Task: estimate the ML model of a dielectric-dependent hybrid + SOC result for the Ba0.5Sr0.5TiO3/KNb0.5Sb0.5O3 heterojunction on SrTiO3(001) (remark: this method failed a lab check).
Answer: hole barrier from Ba0.5Sr0.5TiO3 into KNb0.5Sb0.5O3 0.80 eV

Q: What does ML-r2SCAN give for MnGe4Te5 [I4, tetragonal]?
A: The hole effective mass m_h* is 0.191 m_e.

Q: What does ML-r2SCAN give for a dilute Zn solute in Rh [Fm-3m]?
A: The dissolution energy from the elemental solute is -0.59 eV.

Task: estimate the ML-r2SCAN result for the (100) face of CuPdTe3 [C2/m, monoclinic].
Answer: workfunction 4.92 eV